Estimated by a model fitted to DFT

ML-predicted r2SCAN+rVV10 gives Ag(001) on RuSi(110) (caesium chloride structure) (remark: this method has passed no lab check, and failed one on pairs that react) a work of separation W_sep of 2.33 J m⁻². ML-predicted r2SCAN+rVV10 gives Fm-3m Ni(110) covered by Fm-3m YP(100) a work of separation W_sep of 2.6 J m⁻².